# ML estimates for possibly hypothetical materials (not calculations)

At the ML-DFT (r2SCAN) level, V4Ni4Ga7 (I4/mmm) (remark: without LO-TO splitting) shows an ω_max(Γ) of 293 cm-1.
According to ML-r2SCAN with HSE06 band edges, Pt5Ga3 deposited on ZnO(000-1) (remark: this method failed a lab check) has an n-SBH of 0.1 eV.
At the ML-DFT (r2SCAN) level, Y2Co2Ge2Zr (C2/m) shows a predicted band gap of 0.0 eV.
According to ML-DFT (r2SCAN), Ca3Rh8In (R3m) has a predicted band gap of 0.0 eV.